Estimated by a model fitted to DFT

Calculations on P on C's site next to interstitial Ni in 4H-SiC with ML-predicted HSE06 (remark: shallow levels aren't counted) yield a +1/0 level relative to the VBM of 2.46 eV.
With surrogate HSE06, we obtain for the complex formed by an interstitial vanadium atom and an Al-on-Hf substitution in ferroelectric orthorhombic HfO$_2$ (remark: shallow levels aren't counted) a transition level below conduction band (+2/+1) of 3.09 eV.
Calculations on Al at a Zr site paired with P substituting for Zr in monoclinic ZrO2 with surrogate HSE06 yield a neutral complex dissociation energy of 4.18 eV.
With ML-estimated HSE06, we obtain for Y on Ga's site next to a vacancy of Ga in wurtzite GaN a fixed-charge binding energy (q = -2) of 0.55 eV.